Learned estimates of DFT results for possibly hypothetical materials (not simulated directly).

ML-PBE0 gives BiZn$_{16}$Si$_7$O$_{31}$F (space group Cm) a mass per unit volume of 4.8 g/cm^3. ML-r2SCAN gives TaWVSb (space group F-43m) a v$_m$ of 3.0 km s⁻¹.